According to ML-r2SCAN+rVV10, amorphous Sb32Si5Ge49Te14 (remark: a learned potential made the glass) has a ΔE_f of 0.13 eV atom⁻¹.
According to ML-r2SCAN+rVV10, amorphous Si97B3 oxynitride with 79% N (remark: a learned potential made the glass) has a ΔE_f of -1.38 eV atom⁻¹.
At the ML-r2SCAN+rVV10 level, B-N-H glass (36 at.% N and 10 at.% H, balance B, mass density 2.915 g cm⁻³) (remark: a learned potential made the glass) shows a ΔE_f of -0.56 eV atom⁻¹.
According to ML-DFT-r2SCAN, amorphous Co85Y6Mo9 (remark: a learned potential made the glass) has a ΔE_f of 0.13 eV atom⁻¹.
At the ML-r2SCAN+rVV10 level, amorphous Zn46Ga37Al17 oxide (remark: a learned potential made the glass) shows a ΔE_f of -2.04 eV atom⁻¹.
At the ML-r2SCAN+rVV10 level, Sn0.65Ge0.22Zr0.13O2 glass (remark: a learned potential made the glass) shows a ΔE_f of -1.95 eV atom⁻¹.
At the ML-r2SCAN+rVV10 level, Zn0.61In0.39Ox glass (remark: a learned potential made the glass) shows a ΔE_f of -1.63 eV atom⁻¹.
At the ML-r2SCAN+rVV10 level, Ga0.14Ge0.67Se0.19 glass (remark: a learned potential made the glass) shows a ΔE_f of 0.00 eV atom⁻¹.